Machine-learning estimates (not first-principles results):

Task: estimate the ML-r2SCAN with HSE06 band edges result for an In-site vacancy (V_In) in CuInMn₂Se₄ [No. 121] (remark: further charges may be stable).
Answer: acceptor ionization energy (0/-) 0.63 eV

Task: estimate the ML-HSE06 result for Si at the Hf position (Si_Hf) in polar orthorhombic hafnium oxide [No. 29] (remark: further charges may be stable).
Answer: acceptor ionization energy (0/-) 4.94 eV

Task: estimate the ML-r2SCAN with HSE06 band edges result for an O interstitial (Oᵢ) in CoO₅Te₂ [No. 60] (remark: further charges may be stable).
Answer: acceptor ionization energy (0/-) 1.15 eV

Task: estimate the ML-r2SCAN+rVV10 with HSE06 band edges result for Mg at the In position (Mg_In) in InP (indium phosphide) [No. 186] (remark: further charges may be stable).
Answer: acceptor ionization energy (0/-) 0.05 eV

Task: estimate the ML-r2SCAN+rVV10 with HSE06 band edges result for a Ga-site vacancy (V_Ga) in GaHTe [No. 129] (remark: further charges may be stable).
Answer: acceptor ionization energy (0/-) 0.33 eV

Task: estimate the ML-HSE06 result for N at the S position (N_S) in Ag₂GeS₄Zn [No. 82] (remark: further charges may be stable).
Answer: acceptor ionization energy (0/-) 0.60 eV

Task: estimate the ML-HSE06 result for an O-site vacancy (V_O) in AlLa₂O₆Y [No. 14] (remark: further charges may be stable).
Answer: acceptor ionization energy (0/-) 5.60 eV

Q: What does ML-r2SCAN with HSE06 band edges give for a Tc-site vacancy (V_Tc) in Nowotny chimney-ladder Si₇Tc₄ (remark: further charges may be stable)?
A: The acceptor ionization energy (0/-) is 0.41 eV.

Task: estimate the ML-r2SCAN with HSE06 band edges result for C at the P position (C_P) in As₄BeHgP₄ [No. 92] (remark: further charges may be stable).
Answer: acceptor ionization energy (0/-) 0.11 eV

Task: estimate the ML-r2SCAN+rVV10 with HSE06 band edges result for an In-site vacancy (V_In) in In₇NbSb₈ [No. 216] (remark: further charges may be stable).
Answer: acceptor ionization energy (0/-) 0.16 eV

Q: What does ML-r2SCAN+rVV10 with HSE06 band edges give for C at the Bi position (C_Bi) in Ba₂BiMgSb [No. 36] (remark: further charges may be stable)?
A: The acceptor ionization energy (0/-) is 0.63 eV.

Q: What does ML-r2SCAN with HSE06 band edges give for interstitial O in ZrTeO4 [P21/c] (remark: further charges may be stable)?
A: The acceptor ionization energy (0/-) is 1.62 eV.